# Predictions of a model fitted to DFT

According to ML-r²SCAN, the titanium aluminum bismuth oxide Ti3Al2Bi4O15 (I-4m2, tetragonal) has a hole Fröhlich coupling constant of 3.4.
According to ML-r2SCAN+rVV10, the P63/mmc Tm(0001)/Pnnm CuSe2(101) interface has a CPD of -1.73 eV.